## TaMnNi₄ (F4̄3m, no. 216)
ML-DFT-r2SCAN results
lowest unscreened intraband plasma energy over electric-field directions: 2.74 eV

## C₁₄H₁₈Br₂N₂S₂ (P2₁/c, no. 14)
ML-r2SCAN + spin-orbit coupling results
E_g (r2SCAN+SOC): 2.95 eV

## K₂Zn₂ZrOS₄ (C2/m, no. 12)
ML-DFT-r2SCAN results
linear pressure coefficient of E_g: -29 meV/GPa

## YCr6N8 (R-3)
ML-DFT-r2SCAN results
B: 183 GPa